Within ML-HSE06, RaNdAlO4 (space group I4mm) is found to have an electronic permittivity of 4.02.
Within ML-r2SCAN, Zr2Ti4Ga3C3 (space group C2/c) is found to have a formation energy of -0.87 eV/atom.
Within ML-r2SCAN+rVV10 with HSE06 band edges, 1L MoS2 on a Re(10-10) electrode (remark: this method failed a lab check) is found to have an electron barrier of 0.74 eV.
Within ML-r2SCAN with HSE06 band edges, Br incorporated on the S sublattice in MgSc2S4 (space group Fd-3m) (remark: further charges may be stable) is found to have a transition level above valence band (+1/0) of 2.57 eV.
Within ML-r2SCAN+rVV10, PtI3 (space group Pm-3n) is found to have a predicted band gap of 0.00 eV.
Within ML-r2SCAN, ScAs3O9 (space group P-3c1) is found to have a hole mass of 3.8 m_e.
Ba3Ag9Zn2 (space group I4_1md) was studied in ML-r2SCAN, where its plasma frequency equals 3.51 eV.
CuAs2Cl in bilayer form was studied in ML-r2SCAN+rVV10 (remark: this method failed a lab check), where its work of separation equals 0.308 J/m².
Within ML-r2SCAN+rVV10, amorphous Nb2O5–GeO2 (36.1 mol% Nb2O5, 63.9 mol% GeO2) (remark: a learned potential made the glass) is found to have a Young's modulus of 55 GPa.
Within an ML model of a dielectric-dependent hybrid + spin-orbit coupling, the CaSnO3/LaAl0.25Sc0.75O3 heterojunction, strained to Sr0.5Pb0.5HfO3 (001) (remark: this method failed a lab check) is found to have a hole barrier from the first layer into the second of -0.72 eV.
Mn6Rh5Al (space group Cmmm) was studied in ML-r2SCAN, where its shear modulus equals 85 GPa.
Within ML-r2SCAN, Y5Pd2Au (space group I4/mcm) is found to have a formation energy of -0.71 eV/atom.